Estimated by a model fitted to DFT

When Ag_Si-Ni_i in diamond cubic silicon (Fd-3m) is calculated with ML-predicted hybrid DFT (HSE06) (remark: shallow levels aren't counted), the transition level above valence band (0/-1) is 0.69 eV.
When B on Hf's site next to interstitial Li in monoclinic HfO2 (P21/c) is calculated with surrogate hybrid DFT (HSE06), the binding energy (positive if they attract) (B_Hf(-2) + Li_i(+1) → B_Hf–Li_i(-1)) is 1.9 eV.
When F_i-Si_i in 3C-silicon carbide (F-43m) is calculated with ML-hybrid DFT (HSE06), the binding energy (positive if they attract) (F_i(+1) + Si_i(+2) → F_i–Si_i(+3)) is 0.68 eV.
When W on Al's site next to interstitial H in alpha-Al2O3 (R-3c) is calculated with ML-estimated hybrid DFT (HSE06) (remark: shallow levels aren't counted), the transition level above valence band (+4/+3) is 2.02 eV.
When Sn_Ti-Te_O in anatase (titania) is calculated with surrogate hybrid DFT (HSE06) (remark: shallow levels aren't counted), the transition level above valence band (+2/0) is 2 eV.
When Na on Ga's site next to P on Zn's site in InGaZnO4 (P2/m) (an ordered alloy) is calculated with estimated hybrid DFT (HSE06), the binding energy (positive if they attract) (Fermi level at mid-gap) is 2.28 eV.
When Li on In's site next to Lu on In's site in bixbyite In2O3 (Ia-3) is calculated with ML-estimated hybrid DFT (HSE06) (remark: shallow levels aren't counted), the transition level above valence band (+1/0) is 0.65 eV.
When Ga_Si-Ga_Si in beta-silicon nitride is calculated with ML-estimated hybrid DFT (HSE06) (remark: shallow levels aren't counted), the transition level above valence band (-1/-2) is 1.49 eV.
We ran ML-predicted hybrid DFT (HSE06) on Cr migration by the interstitial mechanism in ZnTe (F-43m) (zinc-blende, charge +3) and found that its migration barrier is 1.17 eV.
When Ag_Ga-B_Ga in wurtzite gallium(III) nitride (P63mc) is calculated with estimated hybrid DFT (HSE06), the binding energy (positive if they attract) (Ag_Ga(+1) + B_Ga(0) → Ag_Ga–B_Ga(+1)) is 0.59 eV.
We ran estimated hybrid DFT (HSE06) on As_O-Ca_Ga in monoclinic gallium(III) oxide (remark: shallow levels aren't counted) and found that its transition level below conduction band (0/-1) is 1.28 eV.
When Ca_Al-Si_N in wurtzite aluminum nitride (P63mc) is calculated with ML-estimated hybrid DFT (HSE06), the binding energy (positive if they attract) (Fermi level at the valence band's top) is 3.59 eV.
We ran estimated hybrid DFT (HSE06) on W on Si's site next to a vacancy of N in Si2N2O (Cmc21) and found that its binding energy (positive if they attract) (between neutral defects) is 2.87 eV.
When Se migration by the vacancy mechanism in Ti (P63/mmc) (hcp, on Ti's site, paired with a vacancy of Ti) is calculated with ML-estimated DFT (r2SCAN), the migration barrier is 1.01 eV.
When Al_Si-Be_Zr in zircon (ZrSiO4) is calculated with surrogate hybrid DFT (HSE06) (remark: shallow levels aren't counted), the transition level above valence band (+1/0) is 0.49 eV.
We ran ML-hybrid DFT (HSE06) on Se on As's site next to interstitial Cr in zinc-blende GaAs (F-43m) and found that its binding energy (positive if they attract) (Se_As(+1) + Cr_i(0) → Se_As–Cr_i(+1)) is 0.19 eV.
When Sr on Si's site next to interstitial F in alpha-quartz SiO2 (P3221) is calculated with ML-hybrid DFT (HSE06) (remark: shallow levels aren't counted), the transition level above valence band (+1/0) is 1.72 eV.
We ran ML-hybrid DFT (HSE06) on Cl on O's site next to P on La's site in hexagonal La2O3 (P-3m1) and found that its binding energy (positive if they attract) (Cl_O(+1) + P_La(-3) → Cl_O–P_La(-2)) is 1.52 eV.
When Cr_i diffusion in hexagonal boron nitride (q = 0) is calculated with ML-predicted DFT (r2SCAN), the migration barrier is 0.24 eV.
We ran ML-estimated hybrid DFT (HSE06) on Se on S's site next to Zn on W's site in 2H-WS2 (P63/mmc) and found that its binding energy (positive if they attract) (Se_S(0) + Zn_W(-1) → Se_S–Zn_W(-1)) is 0.14 eV.
When Au on Ge's site next to N on Ge's site in diamond-cubic Ge (Fd-3m) is calculated with ML-estimated hybrid DFT (HSE06), the binding energy (positive if they attract) (between neutral defects) is 1.42 eV.
We ran ML-estimated hybrid DFT (HSE06) on In_Y-Zn_Y in C-type yttria and found that its binding energy (positive if they attract) (In_Y(-2) + Zn_Y(-1) → In_Y–Zn_Y(-3)) is 0.07 eV.
We ran estimated hybrid DFT (HSE06) on Sr_Ga-Te_P in 3C-gallium(III) phosphide (remark: shallow levels aren't counted) and found that its transition level below conduction band (+1/0) is 2.23 eV.
When Ge_Sc-Zn_Sc in cubic scandia is calculated with ML-predicted hybrid DFT (HSE06) (remark: shallow levels aren't counted), the transition level above valence band (+2/+1) is 0.63 eV.
When F_O-Mn_i in rock-salt magnesia is calculated with ML-hybrid DFT (HSE06), the binding energy (positive if they attract) (F_O(+1) + Mn_i(+1) → F_O–Mn_i(+2)) is -0.3 eV.
When Ga_Zn-O_Zn in wurtzite zinc(II) oxide is calculated with ML-hybrid DFT (HSE06), the binding energy (positive if they attract) (between neutral defects) is 1.15 eV.
We ran surrogate hybrid DFT (HSE06) on As_O-Cr_i in ordered Hf0.5Zr0.5O2 (Pc) (compositionally ordered alloy) and found that its binding energy (positive if they attract) (between neutral defects) is 2.2 eV.
We ran surrogate hybrid DFT (HSE06) on F_O-Mg_Sn in alpha-stannous oxide and found that its binding energy (positive if they attract) (F_O(+1) + Mg_Sn(0) → F_O–Mg_Sn(+1)) is 0.22 eV.
When Al_Hf-V_Hf in zircon-type hafnium orthosilicate is calculated with ML-hybrid DFT (HSE06) (remark: shallow levels aren't counted), the transition level above valence band (-3/-5) is 2.69 eV.
We ran ML-predicted hybrid DFT (HSE06) on Ba_Zr-Zn_Zr in monoclinic zirconium dioxide (remark: shallow levels aren't counted) and found that its transition level above valence band (-2/-4) is 2.51 eV.
When N_O-P_Sn in tetragonal rutile stannic oxide is calculated with ML-predicted hybrid DFT (HSE06), the binding energy (positive if they attract) (N_O(+2) + P_Sn(+1) → N_O–P_Sn(+3)) is 0.71 eV.
We ran ML-hybrid DFT (HSE06) on Cl_O-Sr_Ge in alpha-quartz germania and found that its binding energy (positive if they attract) (between neutral defects) is 4.97 eV.